compound, space group, method, formation energy from the elements [eV atom⁻¹]
ZrMnPb, P3m1, ML-r²SCAN, -0.13